Surrogate-model predictions

Task: estimate the surrogate r²SCAN+rVV10 result for a fcc Co(100)/CoAl<sub>2</sub>O<sub>4</sub>(100) junction (remark: this method failed a lab check: work of separation).
Answer: work of separation (WoS) 2.36 J m-2

Q: What does surrogate r²SCAN+rVV10 give for C2/m Nb2Se(001) on P63/mmc Tm(0001)?
A: The work of separation (WoS) is 2.41 J m-2.